Compound	Symmetry	Theory	Electrical resistivity at 300 K [μΩ-cm]
Sr2Ca2Ti4N7	Fm-3m	ML-r2SCAN	60
Y5HgAl	P4/mmm	ML-PBEsol + spin-orbit coupling	102
Y2Mn3Si6Ni3	Ibam	ML-r2SCAN	84
AuSb2Te	R-3m	ML-PBEsol + spin-orbit coupling	14
PtBiHg	P213	ML-r2SCAN	31
Ti5Sn3S	P63/mcm	ML-r2SCAN	76
RbAu3In4	Pmm2	ML-r2SCAN	26
YZn2	P63/mmc	ML-r2SCAN	58
Zr6N	P-1	ML-PBEsol	104
RhPt3Sb8	P2/m	ML-r2SCAN	22
Mg2ZrSc10Cu2Ni	P4/nmm	ML-r2SCAN	99
Ca2Ni6GeC	R-3m	ML-PBEsol	39